# A fitted model's guesses for real and hypothetical materials

| Formula | Space group | Method | Static dielectric constant κ |
|---|---|---|---|
| Bi₄Y₃Sr₃Rb₅Se₇S₉ | P2₁/c | ML-r2SCAN | 22.5 |
| Sr2CaTh3N6 | P21 | ML-r2SCANh | 43.7 |
| SiGeAs4O8 | P213 | ML-PBEsol+U | 6.8 |
| Tl₂B₂S₇ | C2/c | ML-r2SCAN | 13.3 |
| In₂V₂Se₃O₃ | Pnnm | ML-r2SCAN+U and HSE06 | 17.2 |
| VMg₂N₃ | Cmc2₁ | ML-r2SCAN | 11.6 |
| Sn₃NiF₉ | Cc | ML-r2SCAN+U and HSE06 | 12.3 |
| Sn₂CdBeAs₄ | I4̄ | ML-r2SCAN | 15.4 |
| MgLiH₃ | Imm2 | ML-r2SCAN and HSE06 | 9.2 |
| Au₂SrGeSe₄ | I222 | ML-r2SCAN and r2SCAN+rVV10 | 14.9 |
| WAg₂O₄ | P1̄ | ML-r2SCAN | 12.2 |
| W₂K₆O₉ | Fm3̄m | ML-r2SCAN+U, with HSE06's ε∞ | 5.83 |
| ZnYO₃ | R3 | ML-r2SCAN | 17.7 |
| IrVTi₁₁Sr₂O₂₄ | P1̄ | ML-r2SCAN+U and HSE06 | 28.8 |
| LiScTi2O6 | R-3 | ML-PBE0 | 27.0 |
| Ge₃OS₂ | P2₁/m | ML-r2SCAN and r2SCAN+rVV10 | 18.2 |
| ordered CuAsSe₁.₅S₀.₅ | Pmn2₁ | ML-HSEsol | 13.3 |
| ordered Ba₀.₅Sr₀.₅F₂ | Cmc2₁ | ML-r2SCAN+rVV10 | 8.9 |
| VNa₃O₄ | I4̄2m | ML-r2SCAN | 5.22 |
| Al7Te6Se3S | C2 | ML-r2SCAN and r2SCAN+rVV10 | 8.6 |
| CuCeLiS₃ | P2₁/m | ML-r2SCAN and r2SCAN+rVV10 | 19.3 |
| CdAl₂Ba₂Te₆ | R3c | ML-r2SCAN and r2SCAN+rVV10 | 12.0 |
| Co₄Ge₆TeAs₃Pb₂O₂₄ | P1̄ | ML-r2SCAN+U, with HSE06's ε∞ | 13.4 |
| Ni₂Cu₄U₃O₁₅ | P3c1 | ML-r2SCAN | 15.7 |
| Y₂SrO₄ | Fd3̄m | ML-r2SCAN | 12.8 |
| TiPb₅Ba₂Ra₄O₁₈ | C2/m | ML-r2SCAN | 42.7 |
| BiAuRb₂ | Cmcm | ML-r2SCAN | 12.4 |
| ordered ZnSe₀.₅S₀.₅ | R3m | ML-r2SCAN | 9.1 |
| SnCoMgF₆ | P312 | ML-r2SCAN+U and HSE06 | 16.7 |
| SnPm₃SbSe₂Cl₁₀ | C2/m | ML-r2SCAN and r2SCAN+rVV10 | 13.6 |
| Lu2Mo3O12 | R3m | ML-r2SCAN+U, with HSE06's ε∞ | 7.3 |
| Mo₃Cr₂O₁₂ | Pbcn | ML-r2SCAN+U, with HSE06's ε∞ | 6.8 |